# A fitted model's guesses for possibly hypothetical materials (not calculations)

With ML-r²SCAN+U, we obtain for Ni3HfO5 (P3) an estimated VBM–CBM gap of 3.3 eV.
With ML-hybrid DFT (HSE06), we obtain for amorphous silicon-antimony-selenium (24 at.% Si, 14 at.% Sb and 62 at.% Se) (remark: a learned potential made the glass) an estimated electronic band gap ignoring tail states of 2.6 eV.
With ML-r²SCAN+rVV10 with HSE06 band edges, we obtain for P4/mmm MnPt(101)/I-42m Cu₂HgSiTe₄(001) (remark: this method failed a lab check) an electron barrier height of 0.2 eV.
With ML-r²SCAN+rVV10 with HSE06 band edges, we obtain for P-4m2 HgCdTe2(112) [zincblende (110)] on Ia-3 Lu2O3(110) a hole barrier from HgCdTe₂ into Lu₂O₃ of 2.0 eV.
Calculations on the dysprosium(III) sulfide(3 1 -1) surface (C2/m) (from the bulk band edges) with ML-hybrid DFT (HSE06) (remark: 4f levels left out) yield an IP of 6.1 eV.
With ML-DFT (r2SCAN), we obtain for Li₂HgS₂ (lithium mercury sulfide) (I4/mmm) a bulk modulus B of 30 GPa.
With an ML model of a dielectric-dependent hybrid + spin-orbit coupling, we obtain for the junction between AgNbO₃ and LaScO₃ on a (001) LaInO₃ substrate (remark: this method failed a lab check) a hole barrier from AgNbO₃ into LaScO₃ of 0.8 eV.
With ML-DFT (r2SCAN), we obtain for Mg in Ni at 550 K a grain boundary segregation free energy of -0.6 eV.
With ML-DFT (r2SCAN), we obtain for intermetallic Zr₃NiIn₂ (P4/mmm) a heat of formation of -0.4 eV atom⁻¹.
Calculations on Mg₇Al₈Ag₈F (magnesium aluminum silver fluoride) (Pm) with ML-DFT (r2SCAN) yield a modulus of rigidity (G) of 33 GPa.
With ML-DFT (r2SCAN), we obtain for intermetallic Ba₄Mg₂₄Sc₇Zn₇ (R3m) a Drude plasma frequency of 2.2 eV.
With ML-DFT (r2SCAN), we obtain for Y₂InH (yttrium indium hydride) (P4/nmm) an estimated VBM–CBM gap of 0.0 eV.
Calculations on C12H12F3NO3As (P1) with ML-r²SCAN+rVV10 yield a hole effective mass of 11 m_e.
With ML-hybrid DFT (HSE06), we obtain for a N vacancy defect in InTa₃N₆ (indium tantalum nitride) (Pna2₁) (remark: further charges may be stable) an E(+1/0) - E_VBM of 2.3 eV.
With ML-r²SCAN with HSE06 band edges, we obtain for interstitial Cl in yttrium(III) sulfide (Fddd) (Δμ at the growth limit of lowest defect ΔHf) (remark: further charges may be stable) an E_form (EF at midgap) of 1.7 eV.
With ML-r²SCAN+rVV10, we obtain for Mg₂Cr₄SnGeSe₁₁ (P1) a modulus of rigidity (G) of 23 GPa.